Machine-learning estimates for known or invented materials (not first-principles results)

1L HfSe2 supported on RuAl(110); ML-r2SCAN+rVV10; unrelaxed work of separation: 1.21 J/m²
1L Bi2Te3 supported on Pt(100); ML-r2SCAN+rVV10; unrelaxed work of separation: 2.55 J/m²
1L MoTe2 supported on Ag(110); ML-r2SCAN+rVV10; unrelaxed work of separation: 0.80 J/m²
1L SnS supported on RuO2(110); ML-r2SCAN+rVV10; unrelaxed work of separation: 1.90 J/m²